Sr3MgBe2Zn3P6 (Cm) by ML-r2SCANh → total (electronic + ionic) dielectric constant 16.5
C4H8ClYOS (P21/c) by ML-r2SCAN+rVV10 → mh* 5.4 mₑ
La2TeS2 (I4_1md), neutral Te-site vacancy (V_Te), under tellurium-rich conditions by ML-r2SCAN+rVV10 → E_form 3.80 eV
6H-SiC(000-1) with an YAu overlayer by ML-r²SCAN → interfacial energy γ 1.49 J/m^2
Ti2GaGd (P4/mmm) by ML-r²SCAN → E_f -0.29 eV/atom
Na2MgSiO4 (Pc) by ML-HSE → total (electronic + ionic) dielectric constant 5.41
TiVC2 (P4/mmm), V and Ti on each other's sites, charge: 0 by ML-r²SCAN → antisite pair formation energy (nearby sites) -0.03 eV
Zn3Re2NiPdAu3 (R-3m) by ML-r2SCAN+rVV10 → E_f -0.04 eV/atom
Fe2RhBO6 (P212121) by ML-r2SCAN+U+rVV10 → B0 218 GPa
amorphous Y0.48Si0.31Al0.21O1.655 by an ML model of a learned potential → mass density 3.94 g/cc
hexagonal Zr(0001) on orthorhombic AlGaN2(010) [wurtzite (10-10)] by ML-r2SCAN+rVV10 with HSE06 band edges (remark: this method failed a lab check) → n-type Schottky barrier height 1.73 eV
Sr6Ag5In (Immm), neutral Sr-site vacancy (V_Sr), under strontium-rich conditions by ML-r²SCAN → E_form 1.57 eV
amorphous B0.74Si0.26O1.63 by ML-r²SCAN (remark: a learned potential made the glass) → static relative permittivity 3.64
In0.5625Ga0.4375P/Al0.0625Ga0.9375P0.875Sb0.125 heterojunction, strained to GaAs (001) by ML-HSE06 with spin–orbit coupling (remark: this method failed a lab check) → valence-band offset (In0.5625Ga0.4375P minus Al0.0625Ga0.9375P0.875Sb0.125) -0.34 eV
ZrRuPdGa (I-4m2), pair of Zr_Ga and Ga_Zr antisite defects, charge: 0 by ML-r²SCAN → antisite pair formation energy (nearby sites) 1.39 eV
Zr3Hg2Mo3S4O26 (P-1) by ML-r²SCAN → conduction-band effective mass 7.4 mₑ